Machine-learning estimates (not simulated directly).

compound; functional; remark; formation energy [eV/atom]
amorphous La57Ta35Ti8 oxide; ML-r²SCAN+rVV10; a learned potential made the glass; -3.53